In$_{2}$AsP(110)–ZrGa$_{2}$ interface by ML-r2SCAN → interface energy 0.7 J/m²